rhombohedral Ni3C (10-14) on top of tetragonal MgF2 (110) by ML-r2SCAN+rVV10 (remark: this method failed a lab check) -> ideal work of separation 0.7 J/m2
tetragonal Cu2CdSnS4 (001) on top of zircon-type YVO4 (100) by ML-r2SCAN+rVV10 (remark: this method failed a lab check) -> ideal work of separation 0.5 J/m2
tetragonal Ti2N (210) on top of SiC (110) (F-43m), lattice match 3 by ML-r2SCAN+rVV10 (remark: this method failed a lab check) -> ideal work of separation 3.9 J/m2
perovskite YScO3 (001) on top of rhombohedral Bi2Te2S (0001) by ML-r2SCAN+rVV10 (remark: this method failed a lab check) -> ideal work of separation 0.4 J/m2
trigonal ZrTe2 (0001) on top of cubic GaSb (100) by ML-r2SCAN+rVV10 (remark: this method failed a lab check) -> ideal work of separation 0.3 J/m2
orthorhombic Pd7Se4 (100) on top of monoclinic La2Si2O7 (001) by ML-r2SCAN+rVV10 (remark: this method failed a lab check) -> ideal work of separation 0.9 J/m2
P-62m CaAgP(10-10) on R-3m GaGeTe(0001) by ML-r2SCAN+rVV10 (remark: this method failed a lab check) -> ideal work of separation 0.5 J/m2
cubic SiC2N4 (110) on top of orthorhombic Rb2Se3 (010) by ML-r2SCAN+rVV10 (remark: this method failed a lab check) -> ideal work of separation 0.4 J/m2
Pbca PdS2(001) on P-3m1 CaCd2P2(0001) by ML-r2SCAN+rVV10 (remark: this method failed a lab check) -> ideal work of separation 0.6 J/m2
cubic YP (100) on top of cubic Ge (100) by ML-r2SCAN+rVV10 (remark: this method failed a lab check) -> ideal work of separation 1.2 J/m2
trigonal HfS2 (0001) on top of trigonal SrMg2Sb2 (0001) by ML-r2SCAN+rVV10 (remark: this method failed a lab check) -> ideal work of separation 0.4 J/m2
tetragonal Nb3Si (100) on top of hexagonal Nb3Se4 (10-10) by ML-r2SCAN+rVV10 (remark: this method failed a lab check) -> ideal work of separation 2.3 J/m2